These calculated values have been blurred a little, so none is exact

According to approximate HSE06, the Si_In substitutional defect in the first coordination shell of the V_P defect in zinc-blende InP [F-43m] (remark: at or just beyond a band edge in HSE06) has a 0/-1 charge-state transition energy above the VBM of 1.28 eV.
According to approximate HSE06, a nearest-neighbor pair of substitutional Ti on the Hf sublattice and a Ga_Hf substitution in Hf0.5Zr0.5O2 in hafnia's polar orthorhombic form, with Hf and Zr in alternate (001) planes has a 0/-1 ionization level above the VBM of 1.16 eV.
According to approximate HSE06, aluminum on the zirconium site next to silicon substituting for zirconium in monoclinic ZrO2 (remark: the host may rearrange around Al_Zr–Si_Zr(+1)) has a +1/0 ionization level above the VBM of 0.15 eV.
According to approximate HSE06, a nearest-neighbor pair of phosphorus at a silicon site and boron on the silicon site in Si2N2O [Cmc21] has a thermodynamic charge transition level (0/-2) from the valence band of 5.02 eV.
At the approximate HSE06 level, the S_N-S_N pair in wurtzite AlN shows a transition level for +1/0 relative to the VBM of 4.93 eV.
At the approximate HSE06 level, a copper atom at an interstitial site in baddeleyite-type HfO2 shows a thermodynamic charge transition level (+1/-1) from the valence band of 4.62 eV.
According to approximate HSE06, the nearest-neighbour configuration of interstitial H and a single Al vacancy in rhombohedral perovskite LaAlO3 (remark: at or just beyond a band edge in HSE06) has a -2/-4 charge-state transition energy above the VBM of 5.41 eV.
According to approximate HSE06, Sc at a site normally held by Si paired with an extra C atom between lattice sites at nearest-neighbour distance in 4H-SiC [P63mc] has a -1/-2 level relative to the VBM of 2.49 eV.
At the approximate HSE06 level, N in place of one O atom paired with an In vacancy in InGaZnO4 [P2/m] (an ordered alloy) shows a ε(0/-3) above the valence band maximum of 2.42 eV.
According to approximate HSE06, Zn on Si's site next to Zn on Si's site in diamond cubic Si [Fd-3m] has a ε(+1/0) referenced to the valence band edge of -0.23 eV.
At the approximate HSE06 level, a nearest-neighbor pair of a missing N atom and Si in place of one B atom in c-BN shows a -1/-2 thermodynamic level (from VBM) of 4.79 eV.
At the approximate HSE06 level, a complex of the N_O substitutional defect and the V_O defect at nearest-neighbour separation in hexagonal La2O3 [P-3m1] (remark: a level of N_O–v_O may be missing) shows a -1/-2 level, VBM-referenced of 5.27 eV.
According to approximate HSE06, substitutional Sn on the Al sublattice in α-Al2O3 has a transition level above valence band (+1/-1) of 6.3 eV.
According to approximate HSE06, S on the As sublattice directly beside the As-on-Ga substitution in cubic GaAs (remark: at or just beyond a band edge in HSE06) has a thermodynamic charge transition level (+1/-1) from the valence band of 1.98 eV.
According to approximate HSE06, a complex of a single Sb vacancy and the Si_Sb substitutional defect at nearest-neighbour separation in zinc-blende GaSb (remark: Si_Sb–v_Sb(-2) can rearrange into a lower defect; the host may rearrange around Si_Sb–v_Sb(-2); Si_Sb–v_Sb can rearrange into a lower defect) has a 0/-2 level, VBM-referenced of -0.07 eV.
According to approximate HSE06, Al on the Ge sublattice in the first coordination shell of an extra H atom between lattice sites in quartz-type GeO2 (remark: the host may rearrange around Al_Ge–H_i(-2); at or just beyond a band edge in HSE06) has a (0/-2) level measured from the valence band maximum of 5.83 eV.
At the approximate HSE06 level, the first-neighbour pair formed by one Ge atom in place of a host Si atom and a single F atom replacing O in low quartz (SiO2) shows a ε(+1/0) − E_V of 4.38 eV.
At the approximate HSE06 level, substitutional Si on the Hf site directly beside the La_Hf substitutional defect in hafnon, HfSiO4 (remark: the host may rearrange around La_Hf–Si_Hf(+1)) shows a transition level above valence band (+1/0) of 0.63 eV.
According to approximate HSE06, boron at a gallium site in wurtzite GaN has a transition level above valence band (+1/0) of -0.15 eV.
At the approximate HSE06 level, a vacancy on the O sublattice directly beside a single O vacancy in rock-salt MgO shows a (+2/+1) level measured from the valence band maximum of 3.06 eV.
At the approximate HSE06 level, a vacancy on the Ge site in zinc-blende SiGe [F-43m] (an ordered alloy) (remark: v_Ge(0) can rearrange into a lower defect; v_Ge(-1) can rearrange into a lower defect) shows a 0/-1 level relative to the VBM of 0.51 eV.
According to approximate HSE06, a V_Ga vacancy in CuAu-I ordered InGaAs2 (an ordered alloy) (remark: v_Ga can rearrange into a lower defect) has a ε(-1/-2) above the valence band maximum of 1.03 eV.
At the approximate HSE06 level, the N-on-O substitution in the first coordination shell of the Ca_Y substitutional defect in cubic Y2O3 [Ia-3] shows a +2/+1 level, VBM-referenced of 2.14 eV.
According to approximate HSE06, the 1NN complex of Se at a site normally held by S with a vacancy left by a missing Mo atom in 2H-MoS2 [P63/mmc] has a transition level for 0/-1 relative to the VBM of 0.35 eV.